These calculated values have been blurred a little, so none is exact

## zircon-type HfSiO4, complex of B substituting for Si and N on the O sublattice at nearest-neighbour separation
approximate HSE06 results
remark: B_Si–N_O(+4) has rearranged away from the named sites
thermodynamic charge transition level (+4/+3) from the valence band: 1.17 eV

## β-Ga2O3, Zn on Ga's site next to Zn on Ga's site
approximate HSE06 results
binding energy (positive if they attract) (Zn_Ga(-1) + Zn_Ga(-1) → Zn_Ga–Zn_Ga(-2)): -0.36 eV

## HfZrO4 [Pc], mobile interstitial W with charge +2, ordered ferroelectric
approximate HSE06 results
activation energy for migration (along [0 0 1]): 2.87 eV

## diamond, As on C's site next to P on C's site
approximate HSE06 results
remark: As_C–P_C(-2) has rearranged away from the named sites; the host may rearrange around As_C–P_C(-2)
association energy for As_C(0) + P_C(0) + 2 e⁻ → As_C–P_C(-2): 3.1 eV

## α-quartz SiO2, Sn_Si-O_i pair
approximate HSE06 results
binding energy of the +2 complex: 1.29 eV

## 3C-SiC, vacant Si site as a nearest neighbour of substitutional P on the Si site
approximate HSE06 results
remark: P_Si–v_Si can rearrange into a lower defect; v_Si can rearrange into a lower defect
binding energy (positive if they attract) (between neutral defects): 1.52 eV

## wurtzite GaN [P63mc], Sn at a Ga site next to interstitial H
approximate HSE06 results
energy gain upon Sn_Ga(+1) + H_i(+1) → Sn_Ga–H_i(+2): -0.62 eV

## bixbyite Y2O3, substitutional Si on the Y sublattice diffusing with a Y vacancy, q = -2
approximate r2SCAN results
migration enthalpy (in all three dimensions): 2.4 eV

## c-In2O3, complex of Mo in place of one In atom and a Si atom occupying an In site
approximate HSE06 results
stabilization energy of the pair in Mo_In(+2) + Si_In(+1) → Mo_In–Si_In(+3): 0.32 eV

## rhombohedral LaAlO3, V_O defect paired with N occupying one O site at nearest-neighbour distance
approximate HSE06 results
binding energy, neutral complex from neutral partners: 2.57 eV

## monoclinic ZrO2, nitrogen at an oxygen site paired with silicon in place of one zirconium atom
approximate HSE06 results
E_C − ε(+3/+2): 3.34 eV

## CuAu-I ordered InGaAs2 [P-4m2], Sn at an In site paired with a vacant As site, an ordered alloy
approximate HSE06 results
+2/0 ionization level above the VBM: 0.66 eV

## InGaZnO4 [P2/m], gallium vacancy beside tin on the gallium site, an ordered alloy
approximate HSE06 results
remark: the host may rearrange around Sn_Ga–v_Ga(+1)
location of ε(+1/-2) above the valence band edge: 1.29 eV

## HfO2 [Pca21], C on O's site next to a vacancy of O
approximate HSE06 results
remark: the host may rearrange around C_O–v_O(+8); C_O–v_O(+8) may not be converged; the host may rearrange around C_O–v_O(+6); C_O–v_O(+6) may not be converged
position of the +8/+6 level above the VBM: 1.19 eV

## wurtzite AlN, complex of carbon at a nitrogen site and lithium on the aluminum site
approximate HSE06 results
remark: C_N–Li_Al(+2) has rearranged away from the named sites; C_N–Li_Al can rearrange into a lower defect
position of the +2/-1 level above the VBM: 1.44 eV

## rock-salt MgO, Ti-on-Mg substitution and F at a site normally held by O side by side
approximate HSE06 results
remark: at or just beyond a band edge in HSE06
transition level above valence band (0/-1): 6.5 eV

## Si2N2O [Cmc21], Si vacancy
approximate HSE06 results
remark: the host may rearrange around v_Si(-2); v_Si(-3) may not be converged; v_Si can rearrange into a lower defect
transition level below conduction band (-2/-3): 2.52 eV

## diamond cubic Si [Fd-3m], B_Si substitutional defect in the first coordination shell of one In atom in place of a host Si atom
approximate HSE06 results
ε(0/-1) above the valence band maximum: -0.52 eV

## YOF [R-3m], vacancy-mediated La_Y (V_Y partner) in charge state -3, rhombohedral
approximate r2SCAN results
migration barrier (within the (0 0 1) plane): 3.7 eV

## W [Im-3m], vacancy-mediated Ta diffusion, bcc, on W's site, paired with a vacancy of W
approximate r2SCAN results
migration barrier (in all three dimensions): 1.72 eV

## cubic GaAs, 1NN complex of the Si-on-As substitution with Ga substituting for As
approximate HSE06 results
ε(-1/-2) − E_V: 1.21 eV

## ZnTe [F-43m], Mo_i [0], zinc-blende
approximate HSE06 results
remark: The search reached its limit of time before it had tried every likely hop, so a lower path is likelier than usual; At the highest saddle the closed shell isn't the lowest electronic state; If the spin changes on the way, to 4 unpaired electrons, the barrier in r2SCAN could be as low as 0.58 eV; If the spin changes on the way, to 4 unpaired electrons, the barrier in HSE06 could be as low as 0.59 eV; If the spin changes on the way, to 2 unpaired electrons, the barrier in r2SCAN in the smaller cell could be as low as 1.16 eV
long-range migration barrier (in all three dimensions): 1.76 eV

## rutile GeO2 [P42/mnm], F in place of one O atom paired with a F atom occupying an O site
approximate HSE06 results
binding energy with the Fermi level at the valence band's top: -0.16 eV

## zinc-blende GaP, interstitial H atom with a vacancy on the Ga sublattice as its nearest neighbour
approximate HSE06 results
remark: v_Ga can rearrange into a lower defect
binding energy for v_Ga(-1) + H_i(+1) → v_Ga–H_i(0): 2.05 eV

## cassiterite (SnO2), Zn on Sn's site next to Zn on Sn's site
approximate HSE06 results
remark: the host may rearrange around Zn_Sn–Zn_Sn(-2)
binding energy (attraction positive) for Zn_Sn(-1) + Zn_Sn(-1) → Zn_Sn–Zn_Sn(-2): 1.03 eV

## α-Al2O3 [R-3c], N on O's site next to a vacancy of Al
approximate HSE06 results
remark: N_O–v_Al(-4) may not be converged; N_O–v_Al can rearrange into a lower defect; v_Al can rearrange into a lower defect
reaction energy gain for N_O(-1) + v_Al(-3) → N_O–v_Al(-4): -1.05 eV

## 2H-WS2 [P63/mmc], interstitial H
approximate HSE06 results
E(0/-1) − E_VBM: 1.43 eV

## CaF2 [Fm-3m], La_Ca-O_F pair
approximate HSE06 results
binding energy with the Fermi level at mid-gap: 1.29 eV

## zinc-blende GaSb, nearest-neighbor pair of the gallium vacancy and zinc in place of one gallium atom
approximate HSE06 results
remark: the host may rearrange around Zn_Ga–v_Ga(0)
0/-2 charge-state transition energy above the VBM: 0.39 eV

## cuprite Cu2O, H_i(-1)
approximate r2SCAN results
remark: The lowest form's or the saddle's largest moves, in the smaller cell and then in HSE06, add up to over 0.8 Å, so HSE06's value is less sure
kinetic barrier to long-range diffusion (in all three dimensions): 0.02 eV